Machine-learning estimates, not calculations

bulk 2H-WS2, extra, interstitial H atom beside a Mg_W substitution
functional: ML-predicted HSE06
defect-pair binding energy for Mg_W(-1) + H_i(+1) → Mg_W–H_i(0): 1.28 eV

alpha-quartz SiO2 (P3221), K-on-Si substitution as a nearest neighbour of Hf on the Si sublattice
functional: ML-estimated HSE06
binding energy for all-neutral constituents: 1.09 eV

zinc-blende GaAs, Li at an interstitial site as a nearest neighbour of an extra Li atom between lattice sites
functional: ML-HSE06
neutral complex dissociation energy: -0.12 eV

cubic diamond (C), Ge_C-Cr_i pair
functional: ML-HSE06
fixed-charge binding energy for Ge_C(0) + Cr_i(+1) → Ge_C–Cr_i(+1): 0.34 eV

monoclinic HfO2 (P21/c), P occupying one Hf site adjacent to one Y atom in place of a host Hf atom
functional: ML-predicted HSE06
charge-conserving binding energy for P_Hf(+1) + Y_Hf(-1) → P_Hf–Y_Hf(0): 0.61 eV

BN (F-43m), substitutional Sr on the B site immediately neighbouring a single Ag atom replacing B
functional: ML-HSE06
binding energy with pair and constituents neutral: 1.76 eV

Ge-I, Cl_Ge-O_i pair
functional: surrogate HSE06
neutral complex dissociation energy: 0.78 eV

InGaZnO4 (P2/m), Si on Zn's site next to a vacancy of Ga, an ordered alloy
functional: ML-predicted HSE06
association energy for Si_Zn(+2) + v_Ga(0) → Si_Zn–v_Ga(+2): 0.64 eV

cubic Y2O3, Sr_Y substitutional defect with the Na_Y substitutional defect as its nearest neighbour
functional: estimated HSE06
binding energy for Na_Y(0) + Sr_Y(-1) → Na_Y–Sr_Y(-1): 0.57 eV

hexagonal La2O3 (P-3m1), vacancy of O next to interstitial vanadium (V, which isn't a vacancy)
functional: ML-HSE06 hybrid DFT
binding energy (positive if they attract) (v_O(+2) + vanadium_i(+4) → v_O–vanadium_i(+6)): -0.76 eV

4H-SiC, In substituting for Si as a nearest neighbour of one Ge atom in place of a host Si atom
functional: surrogate HSE06
binding energy in the neutral charge state: -0.07 eV

w-AlN, As_N-Ba_Al pair
functional: surrogate HSE06
binding energy (positive if they attract) (As_N(+3) + Ba_Al(+1) → As_N–Ba_Al(+4)): 2.4 eV

diamond cubic Si, Ag on Si's site next to interstitial Li
functional: ML-predicted HSE06
binding energy of the neutral pair: 1.2 eV

zinc-blende CdTe, first-neighbour pair formed by substitutional S on the Te site and the S_Te substitutional defect
functional: surrogate HSE06
pair binding energy for a Fermi level at the valence band's top: 0.03 eV

anatase TiO2, nearest-neighbor pair of Si substituting for Ti and I in place of one O atom
functional: ML-estimated HSE06
binding energy (positive if they attract) (I_O(+1) + Si_Ti(0) → I_O–Si_Ti(+1)): 0.48 eV

beta-Ga2O3 (C2/m), complex of substitutional S on the O sublattice and interstitial Ni
functional: ML-predicted HSE06
binding energy associated with S_O(0) + Ni_i(+1) → S_O–Ni_i(+1): 0.11 eV

rutile GeO2, Mg on Ge's site next to Zn on Ge's site
functional: ML-HSE06
defect-pair binding energy for Mg_Ge(-1) + Zn_Ge(-1) → Mg_Ge–Zn_Ge(-2): 0.56 eV

wurtzite GaN, C on Ga's site next to interstitial Mn
functional: surrogate HSE06
fixed-charge binding energy for C_Ga(+1) + Mn_i(+1) → C_Ga–Mn_i(+2): 1.61 eV

tetragonal SrTiO3 (I4/mcm), substitutional C on the Ti sublattice next to a vacant O site
functional: ML-predicted HSE06
binding energy (positive if they attract) (C_Ti(0) + v_O(+2) → C_Ti–v_O(+2)): 0.7 eV

ZnTe (F-43m), Cl_Te substitutional defect as a nearest neighbour of Li at a site normally held by Zn
functional: surrogate HSE06
neutral-state association energy: 3.1 eV

monoclinic ZrO2 (P21/c), In occupying one Zr site as a nearest neighbour of P on the O sublattice
functional: ML-estimated HSE06
association energy for In_Zr(-1) + P_O(+7) → In_Zr–P_O(+6): 1.9 eV

zinc-blende ZnS, nearest-neighbour pair of a vacant Zn site and Re occupying one Zn site
functional: surrogate HSE06
binding energy (positive if they attract) (Re_Zn(+2) + v_Zn(0) → Re_Zn–v_Zn(+2)): 0.38 eV

beta-Si3N4 (P63/m), complex of Br in place of one N atom and a Mn interstitial
functional: ML-predicted HSE06
binding energy (attraction positive) for Br_N(0) + Mn_i(0) → Br_N–Mn_i(0): 0.69 eV

cuprite (Cu2O), As replacing an O atom next to interstitial F
functional: ML-predicted HSE06
E_B (neutral): 1.54 eV

2H-WSe2, Br-on-Se substitution adjacent to the Ga_Se substitutional defect
functional: ML-predicted HSE06
binding energy associated with Br_Se(+1) + Ga_Se(-2) → Br_Se–Ga_Se(-1): 0.89 eV

bixbyite In2O3 (Ia-3), nearest-neighbor pair of a Te_O substitution and Ca replacing an In atom
functional: ML-HSE06
binding energy of the pair in charge state +3: 2.43 eV

α-Al2O3, complex of substitutional Cd on the Al sublattice and an O atom at an interstitial site
functional: estimated HSE06
binding energy for E_F pinned at the valence band's top: 0.27 eV

hafnon, HfSiO4, Al at a site normally held by Si and one Cl atom in place of a host O atom on neighbouring sites
functional: surrogate HSE06
energy released by the reaction Al_Si(-1) + Cl_O(-1) → Al_Si–Cl_O(-2): -0.29 eV

bulk 2H-MoS2, nearest-neighbor pair of a N atom at an interstitial site and C at a S site
functional: ML-HSE06
binding energy when E_F lies at mid-gap: 2.18 eV